formula, symmetry, case, theory, result
Nb, No. 229, (211) surface, ML-RPBE, RPBE-calculated hydrogen adsorption energy ΔE_H* -0.75 eV
La4YSc3Se8, No. 166, (10-17) surface, "ML-BEEF-vdW, on RPBE's structures", E_ads(O) from BEEF-vdW -1.87 eV
Ti3C, No. 156, (01-14) surface, ML-RPBE, RPBE-calculated carbon adsorption energy ΔE_C* 0.24 eV
UHfV2C4, R3m, (01-18) surface, an ML model of the study of adsorption in HSE06+D4 (starting from r²SCAN's structures), HSE06-D4 Ead of N -1.51 eV
Zr8C2N3, No. 12, (100) surface, ML-RPBE, CO adsorption energy (RPBE) -2.95 eV
ZrNi2Ge3, P63/mmc, (10-12) surface, ML-RPBE, RPBE-calculated hydrogen adsorption energy ΔE_H* -0.21 eV
TiMoC2, No. 160, (01-15) surface, an ML model of the study of adsorption in HSE06+D4 (starting from r²SCAN's structures), HSE06-D4 Ead of H -1.12 eV
Sc6V7C12, No. 148, (2-1-13) surface, ML-r²SCAN, CH3 adsorption energy using the regularized-restored SCAN (r²SCAN) functional -0.10 eV
MgZnBeO3, No. 15, (131) surface, an ML model of the study of adsorption in HSE06 (starting from r²SCAN+rVV10's structures), E_ads(H) from HSE06 1.04 eV
Mg2Mn4InSn, No. 1, (010) surface, an ML model of the study of adsorption in HSE06+D4 (starting from r²SCAN's structures), adsorption energy E_ads of COOH calculated using HSE06 with the D4 dispersion correction -1.82 eV
Rh5Ir7, Cm, (31-3) surface, ML-RPBE, OOH adsorption energy (RPBE) 3.44 eV
CaAl2ZrO6, No. 2, (001) surface, an ML model of the study of adsorption in HSE06 (starting from r²SCAN's structures), E_ads(F) from HSE06 2.16 eV
Er9MgAl4C10, No. 166, (0001) surface, ML-r²SCAN, DFT-r2SCAN adsorption energy of atomic sulfur -2.95 eV
Cu3Au, Pm-3m, (100) surface, ML-r²SCAN, DFT-r2SCAN adsorption energy of atomic carbon 3.35 eV
Y2MnIr3, P63/mmc, (10-10) surface, an ML model of the study of adsorption in HSE06 (starting from r²SCAN's structures), ΔE_ads(CO) at the HSE06 level -2.78 eV
SrPaNi, No. 63, (010) surface, ML-RPBE, RPBE-calculated hydrogen adsorption energy ΔE_H* -0.49 eV
MgZr3P4, No. 139, (110) surface, an ML model of the study of adsorption in HSE06 (starting from r²SCAN+rVV10's structures), E_ads(O) from HSE06 -0.24 eV
GaTi3N4, No. 221, (110) surface, ML-RPBE, CO adsorption energy (RPBE) -0.61 eV
YTc4Pb2, No. 136, (110) surface, "ML-BEEF-vdW, on RPBE's structures", E_ads(N) from BEEF-vdW -0.70 eV
Te2Ge3Al, Cmmm, (201) surface, ML-RPBE, RPBE-calculated carbon adsorption energy ΔE_C* 3.65 eV
Mg4Nd3N4, No. 164, (10-12) surface, an ML model of the study of adsorption in HSE06+D4 (starting from r²SCAN's structures), HSE06-D4 Ead of H -1.05 eV
LaC2IO6, No. 15, (001) surface, an ML model of the study of adsorption in HSE06 (starting from r²SCAN's structures), ΔE_ads(CO) at the HSE06 level -0.22 eV
YNi2In2, No. 129, (001) surface, ML-RPBE, RPBE-calculated hydrogen adsorption energy ΔE_H* -0.35 eV
BaMgNi, No. 63, (010) surface, an ML model of the study of adsorption in HSE06+D4 (starting from r²SCAN's structures), adsorption energy E_ads of OH calculated using HSE06 with the D4 dispersion correction -1.94 eV
Sr3YIrO6, No. 167, (11-20) surface, ML-RPBE, OH adsorption energy (RPBE) -0.18 eV
Pt2GaGe, No. 11, (001) surface, ML-r²SCAN, CO adsorption energy using the regularized-restored SCAN (r²SCAN) functional -0.67 eV
Ba3InSb3, No. 64, (001) surface, an ML model of the study of adsorption in HSE06+D4 (starting from r²SCAN+rVV10's structures), HSE06-D4 Ead of O 0.17 eV
TaNb3S10, No. 11, (001) surface, an ML model of the study of adsorption in HSE06+D4 (starting from r²SCAN's structures), adsorption energy E_ads of CO calculated using HSE06 with the D4 dispersion correction -0.33 eV
BeScAlTiO6, P21/c, (100) surface, "ML-BEEF-vdW, on RPBE's structures", E_ads(O) from BEEF-vdW 2.55 eV
Hf3TiTc4N6, No. 12, (104) surface, ML-RPBE, RPBE-calculated carbon adsorption energy ΔE_C* 1.98 eV
LiCaCuSi, No. 59, (001) surface, ML-r²SCAN, DFT-r2SCAN adsorption energy of atomic sulfur -2.64 eV
Ho2C2Te, No. 12, (201) surface, ML-r²SCAN, DFT-r2SCAN adsorption energy of atomic oxygen -1.43 eV